Estimated by a model fitted to DFT

When F on Si moving with a neighbouring V_Si in the -1 charge state in SiC (3C) is calculated with surrogate r2SCAN, the migration barrier is 6.28 eV.